Neural-network predictions for known or invented materials.

Q: What does ML-r²SCAN give for Pd₉Mn₂Hf [P4/mmm]?
A: The formation energy is -0.53 eV per atom.